According to ML-r²SCAN with HSE06's shift, amorphous Ga37Si18Ge7Te38 (remark: a learned potential made the glass; this method failed a lab check) has a predicted optical band gap E<sub>g</sub> from the Tauc plot of 0.88 eV.
According to ML-r²SCAN+rVV10, Cu2HgSnTe3S (space group Cm) (remark: without LO-TO splitting) has a highest phonon wavenumber at q = 0 (without LO–TO splitting) of 292 cm-1.
According to ML-r²SCAN+rVV10, a dilute Ba solute in Sb (space group R-3m) has a solution enthalpy referenced to the pure solute element of -1.12 eV.
According to ML-r2SCAN, orthorhombic InCoO<sub>3</sub>(011) (space group #63) has a *CH<sub>3</sub> adsorption energy ΔE from r2SCAN of -0.28 eV.
At the ML-r2SCAN level, orthorhombic Sc<sub>2</sub>Nb<sub>5</sub>Ge (space group #55) shows a G of 45.5 GPa.
According to ML-r²SCAN+rVV10, orthorhombic TbSnGe(111) (space group #63) has a specific surface energy of 1.05 J/m^2.
At the ML-r²SCAN+rVV10 level, non-crystalline Hf–Ta–O–N (17.6 at.% Hf, 15.6 at.% Ta, 51.4 at.% O and 15.3 at.% N) (remark: a learned potential made the glass) shows an energy of formation ΔE<sub>f</sub> of -2.94 eV/atom.
According to ML-r²SCAN with HSE06 band edges, a Te-on-Zn antisite defect in monoclinic Zn<sub>2</sub>WO<sub>4</sub>(TeO<sub>3</sub>) (space group #4) (Δμ at the growth limit of lowest defect ΔH<sub>f</sub>) (remark: further charges may be stable) has a defect formation energy with E<sub>F</sub> halfway between the VBM and CBM of 1.25 eV.
According to ML-r²SCAN+rVV10, cubic Cs<sub>2</sub>NaTbCl<sub>6</sub> (space group #225) has an electron effective mass of 1.83 m_0.
According to an ML model of a dielectric-dependent hybrid + spin-orbit coupling, the junction between Bi<sub>0.5</sub>La<sub>0.5</sub>AlO<sub>3</sub> and PbGeO<sub>3</sub> (substrate: NaSbO<sub>3</sub>(001)) (remark: this method failed a lab check) has a VBO (La<sub>0.5</sub>Bi<sub>0.5</sub>AlO<sub>3</sub> relative to PbGeO<sub>3</sub>) of -0.53 eV.
At the ML-HSE06 level, monoclinic K<sub>2</sub>Tl<sub>3</sub>Cu<sub>15</sub>F<sub>35</sub> (space group #5) shows a predicted energy band gap of 3.62 eV.
At the ML-r2SCAN level, hexagonal Ba<sub>8</sub>Sc<sub>2</sub>Mn<sub>3</sub>Sb<sub>13</sub>(10-16) (space group #194) shows a vacuum work function of 3.47 eV.
According to ML-r²SCAN with HSE06 band edges, interstitial O in monoclinic Sr<sub>2</sub>In<sub>2</sub>O<sub>5</sub> (space group #12) (remark: further charges may be stable) has an acceptor ionization energy (-/0) of 1.96 eV.
According to ML-r2SCAN, orthorhombic LiZn(GeO<sub>3</sub>)(OH) (space group #31) (remark: without LO-TO splitting) has a highest phonon wavenumber at q = 0 (without LO–TO splitting) of 3267 cm-1.
At the ML-HSE06 level, rhombohedral Ce<sub>3</sub>BiO<sub>4</sub> (space group #167) shows a predicted energy band gap of 0.05 eV.
According to ML-r²SCAN+rVV10, hexagonal GaAlGeSnAs<sub>2</sub>(11-20) (space group #186) has an IP of 4.99 eV.